Properties predicted by machine learning for possibly hypothetical materials.

We ran ML-DFT (r2SCAN) on the neutral nitrogen vacancy (V_N) in Ra2MoN3 (No. 64) (N-rich) and found that its formation energy is 2.76 eV. When the neutral rubidium vacancy (V_Rb) in Rb4GeSb2Te (No. 121) (Rb-rich) is calculated with ML-r2SCAN+rVV10, the formation energy is 1.98 eV. We ran ML-DFT (r2SCAN) on the neutral carbon vacancy (V_C) in Ti2AgC (No. 59) (C-rich) and found that its formation energy is 2.87 eV. We ran ML-r2SCAN+rVV10 on a neutral Te vacancy in Hf5Y4Te (I4/m) (Te-rich) and found that its formation energy is 4.25 eV.